# A fitted model's guesses for real and hypothetical materials (not first-principles results)

Compound, Space group, Case, Method, Remark, Formation energy with Fermi level in mid gap [eV]
ZnRh2Se4, Fd-3m, "Al on the Zn site (AlZn), at the defect's most favorable μ limit", ML-r2SCAN with HSE06 band edges, further charges may be stable, 0.32